Ti7V2Sn2C7N [P3m1, No. 156] by ML-DFT (r2SCAN) -> E_f -0.91 eV/atom
HoZnPO [P63mc, No. 186], H_i defect by an ML model of the study of a defect (r²SCAN, against HSE06's band edges) (remark: further charges may be stable) -> formation energy of the defect with the Fermi level at mid-gap, under growth conditions that favour it 1.10 eV
R-3m GaGeTe (0001)/Pna21 ZnSiN2 (010) heterojunction by ML-r²SCAN+rVV10 with HSE06 band edges -> hole barrier from the film into the substrate 2.22 eV
C10H14ClN5O4 [P21/m, No. 11] by ML-r²SCAN+rVV10 -> E_f -0.32 eV/atom